Rb$_2$Co$_2$O$_3$ (Pnma) | ML-r2SCAN+U | distance to the next conduction band of its spin 0.13 eV
Li3Ni2F7 (I4/mmm) | ML-r2SCAN+U | distance to the next conduction band of its spin 0.01 eV